Machine-learning estimates, not calculations

monoclinic HfO2, Ti_Hf-Cr_i pair / ML-estimated HSE06 (remark: shallow levels aren't counted) / location of ε(+2/+1) above the valence band edge: 2.84 eV
wurtzite GaN, As_N-Lu_Ga complex / ML-estimated HSE06 (remark: shallow levels aren't counted) / location of ε(+1/0) above the valence band edge: 0.61 eV